Surrogate-model predictions

ML-estimated HSE06 predicts that a complex of Al substituting for Zn and Be replacing a Ga atom in crystalline InGaZnO4, with Ga and Zn ordered in rows (remark: shallow levels aren't counted) has a ε(+1/0) referenced to the valence band edge of 0.41 eV.